| Compound | Symmetry | Case | Functional | Remark | Result |
|---|---|---|---|---|---|
| amorphous Ge48Sb12S40 | - | - | an ML model of a learned potential | - | density 4.1 g/cm³ |
| BiYO3 (bismuth yttrium oxide) | Pnma, no. 62 | (110) slab, from the bulk band edges | ML-DFT-r2SCAN | - | ionization potential 5.1 eV |
| film of Pb (001) on Sr-terminated orthorhombic perovskite-type SrHfO3 (101) | - | - | ML-r²SCAN+rVV10 with HSE06 band edges | - | electron barrier 2.8 eV |
| Cu6NbVTe8 (copper niobium vanadium telluride) | P-42m, no. 111 | Ni substituting for vanadium | ML-DFT-HSE06 | further charges may be stable | transition level above valence band (0/-1) 0.4 eV |
| stannous telluride (SnTe) | Pnma, no. 62 | In substituting for Sn, in the growth limit that most favours this defect | ML-r²SCAN+rVV10 with HSE06 band edges | further charges may be stable | formation energy with Fermi level in mid gap 0.4 eV |
| bilayer of Al2Se3 | - | - | ML-r²SCAN+rVV10 | this method failed a lab check | work of separation 0.25 J/m² |
| amorphous Ge0.39Si0.2As0.28Sb0.08S0.05 | - | - | an ML model of a learned potential | - | density 4.6 g/cm³ |
| Sc2WO6 (scandium tungsten oxide) | I4_1/acd, no. 142 | - | ML-DFT-r2SCAN | - | static dielectric constant 25 |
| TbVB4 (terbium vanadium boride) | Pbam, no. 55 | paired B-on-V and V-on-B antisites, charge: 0 | ML-DFT-r2SCAN | - | energy to exchange two nearby atoms 5.3 eV |
| Y-Cu-Ga compound Y2CuGa3 | F-43c, no. 219 | - | ML-DFT-r2SCAN | - | plasma frequency 3.3 eV |
| La2TiO5 | Pnma | at 300 K | ML-DFT-r2SCAN | - | isotopically pure lattice thermal conductivity 2.8 W/(m K) |
| zinc blende manganese monotelluride | - | Te_i migration, path: the easiest | ML-r²SCAN+rVV10 on a learned potential's paths | - | migration barrier 0.3 eV |